Within an ML model of a dielectric-dependent hybrid + SOC, the junction between Ba₀.₅Pb₀.₅SnO₃ and KTaO₃ on Ba₀.₅Ca₀.₅ZrO₃(001) (remark: this method failed a lab check) is found to have a conduction band offset ΔEc (positive if lower in Ba₀.₅Pb₀.₅SnO₃) of 0.6 eV. Within an ML model of a dielectric-dependent hybrid + SOC, LaAlO3/NaNbO3 on LaAlO3(001) (remark: this method failed a lab check) is found to have a conduction band offset ΔEc (positive if lower in LaAlO₃) of -2.2 eV.